Estimates, from a fitted model

# ML-estimated band gap [eV]
Cu1.5Ni0.5O = 2.2
MgTl8H6O5 = 1.9
Co₀.₇Sb₀.₃Se₂ = 0.70
BaCd₀.₉₈Hg₀.₀₂Cl₄ = 5.4
Pb₀.₈₉Sn₀.₁₁Te = 0.20
Zr₀.₅C₀.₅NI = 2.7
Ag2MnOsO6 = 0.9
Bi₀.₇₇Ga₁.₂₃Se₃ = 1.4
Zn0.77Hg0.23Se = 1.5
BaLa₂Te₅O₁₃.₉₅S₀.₀₅ = 3.9
Li4FeS3 = 2.3
Ba0.97Si0.03MgSe2 = 3.1
MnPS₀.₉₉O₀.₀₁Se₂ = 2.5
K₅SiP₃ = 1.7
K₆Te₃As₄ = 1.2
GaSb0.31As0.69 = 0.9
Lu₀.₄Pr₀.₆VO₄ = 3.4
Cs3Sb1.04Bi0.96Cl9 (P321) = 2.8
EuP₂S₄ = 2.1
CsPbI₁.₇₂Br₁.₂₈ = 2.1
K₂ZnSn₃Se₈ (P2₁2₁2₁) = 2.0
SrHo₂NiS₅ = 1.3
CsZnCoSe₃ = 1.4
Mo₀.₆₈W₀.₃₂S₂ = 2.0
K₂LiAl₃Se₆ (C2/c) = 3.5
B2O5Sn (C2/c) = 5.0
Ta₀.₅Hf₀.₃₃N₀.₆₇O₁.₅ = 2.6
SrZrO0.5Se2.5 = 1.5
BiSeCl0.3I0.7 = 1.3
K₄SnSb₃AsSe₁₀ = 1.4
ScHO = 4.1
Y₅As₂S₉Cl₃ = 2.4